# Output of a DFT surrogate for real and hypothetical materials (not simulated directly)

With ML-r2SCAN+U, we obtain for LiMn2(PO4)2 in P2_1, No. 4 a highest magnetic moment on any atom of 4 Bohr magnetons.

Calculations on HfGa2 in contact with c-BN(110) with ML-r2SCAN with HSE06 band edges (remark: this method failed a lab check) yield a hole injection barrier of 3.0 eV.